Estimated by a model fitted to DFT

cubic ScF3(110)/tetragonal PbTiO3(210) interface; ML-r2SCAN+rVV10; work of separation: 0.93 J/m²
cubic Fe(110)/cubic Rb2PbCl6(111) interface; ML-r2SCAN+rVV10 (remark: this method failed a lab check: work of separation); work of separation: 1.9 J/m²
hexagonal Y5Si3(0001)/hexagonal Ti3SiC2(0001) interface; ML-r2SCAN+rVV10; work of separation: 3.42 J/m²
cubic HoTe(100)/hexagonal BaNiO3(11-20) interface; ML-r2SCAN+rVV10 (remark: this method failed a lab check: work of separation); work of separation: 2.34 J/m²